Surrogate-model predictions

ferroelectric orthorhombic HfO2, Re occupying one Hf site as a nearest neighbour of the H interstitial / surrogate HSE06 (remark: shallow levels aren't counted) / E(-5/-6) − E_VBM 5.74 eV
wurtzite GaN, N at an interstitial site and Y substituting for Ga on neighbouring sites / ML-HSE06 (remark: shallow levels aren't counted) / 0/-1 level relative to the VBM 2.41 eV
monoclinic ZrO2, Y_Zr-Na_i complex / ML-HSE06 (remark: shallow levels aren't counted) / energy of the +1/0 transition above the valence band top 0.36 eV
α-Al2O3, first-neighbour pair formed by Fe on the Al sublattice and the B-on-Al substitution / ML-HSE06 (remark: shallow levels aren't counted) / position of the -2/-3 level above the VBM 7.61 eV
alpha-quartz GeO2 (P3121), Hf_Ge-Sr_Ge pair / estimated HSE06 (remark: shallow levels aren't counted) / position of the 0/-1 level above the VBM 2.5 eV
α-quartz SiO2, yttrium atom occupying a silicon site paired with a Li_i interstitial / estimated HSE06 (remark: shallow levels aren't counted) / +2/+1 level, VBM-referenced 0.17 eV
4H-SiC (P63mc), interstitial Fe paired with Ge occupying one Si site at nearest-neighbour distance / ML-estimated HSE06 (remark: shallow levels aren't counted) / position of the +1/0 level above the VBM 2.06 eV
beta-Ga2O3 (C2/m), interstitial Mn next to interstitial Na / ML-predicted HSE06 (remark: shallow levels aren't counted) / transition level above valence band (+2/+1) 3.23 eV
wurtzite AlN, B-on-Al substitution in the first coordination shell of an interstitial Co atom / ML-HSE06 (remark: shallow levels aren't counted) / ε(+3/+2) above the valence band maximum 0.35 eV
hexagonal La2O3 (P-3m1), N at a site normally held by O with Se on the O sublattice as its nearest neighbour / ML-HSE06 (remark: shallow levels aren't counted) / transition level above valence band (+3/+2) 1.93 eV